At the ML-r2SCAN with HSE06 band edges level, the Ba_i defect in monoclinic Li2BaGeS4 in No. 5 (in the growth that favours it most) (remark: further charges may be stable) shows a formation energy with Fermi level in mid gap of 3.5 eV.
According to an ML model of the study of a defect (r2SCAN, against HSE06's band edges), the H_i defect in trigonal Ca3Rh3SbSi2O14 in No. 150 (remark: further charges may be stable) has a defect's formation energy in mid-gap, under the growth that favours it of 0.9 eV.
At the ML-r2SCAN with HSE06 band edges level, the La_Hg defect in triclinic Hg8Zn7BeS16 in No. 1 (in the growth that favours it most) (remark: further charges may be stable) shows a formation energy with Fermi level in mid gap of 1.0 eV.
At the ML-r2SCAN+rVV10 with HSE06 band edges level, the V_O defect in triclinic Se2O3F2 in No. 2 (in the growth that favours it most) (remark: further charges may be stable) shows a formation energy with Fermi level in mid gap of 1.1 eV.
At the ML-r2SCAN with HSE06 band edges level, the S_P defect in tetragonal SrZnPF in No. 129 (in the growth that favours it most) (remark: further charges may be stable) shows a formation energy with Fermi level in mid gap of 0.6 eV.
At the ML-r2SCAN with HSE06 band edges level, the Al_Ag defect in monoclinic Ag2CdSnSe2S2 in No. 5 (in the growth that favours it most) (remark: further charges may be stable) shows a formation energy with Fermi level in mid gap of 1.2 eV.
According to ML-r2SCAN with HSE06 band edges, interstitial Ta in Ta2Pd3S8 in Pbam (in the growth that favours it most) (remark: further charges may be stable) has a formation energy with Fermi level in mid gap of 2.8 eV.
According to ML-r2SCAN with HSE06 band edges, B on K's site in KNb(BO3)2 in R-3 (in the growth that favours it most) (remark: further charges may be stable) has a formation energy with Fermi level in mid gap of 1.0 eV.
According to ML-r2SCAN+rVV10 with HSE06 band edges, the La_Ca defect in cubic CaS in No. 212 (in the growth that favours it most) (remark: further charges may be stable) has a formation energy with Fermi level in mid gap of -0.6 eV.
At the ML-r2SCAN with HSE06 band edges level, the Ho_Ba defect in orthorhombic Ba5O4Te in No. 65 (in the growth that favours it most) (remark: further charges may be stable) shows a formation energy with Fermi level in mid gap of -0.5 eV.
According to ML-r2SCAN with HSE06 band edges, the N_S defect in cubic Tb3ScS6 in No. 206 (in the growth that favours it most) (remark: further charges may be stable) has a formation energy with Fermi level in mid gap of 1.8 eV.
According to ML-r2SCAN with HSE06 band edges, the Cl_S defect in cubic CdS2 in No. 205 (in the growth that favours it most) (remark: further charges may be stable) has a formation energy with Fermi level in mid gap of 0.6 eV.